Task: estimate the ML-r2SCAN+rVV10 with HSE06 band edges result for a tetragonal MgAs$_4$(100)/hexagonal MoTe$_2$(0001) stack.
Answer: valence offset (film less substrate) 0.33 eV